A fitted model's guesses for real and hypothetical materials (not first-principles results).

compound, method, remark, predicted Tauc gap [eV]
amorphous Sb12P5Te79S4, ML-r2SCAN with HSE06's shift, a learned potential made the glass; this method failed a lab check, 0.50
amorphous Ti43Sb23Te15Se19, ML-r2SCAN with HSE06's shift, a learned potential made the glass; this method failed a lab check, 1.66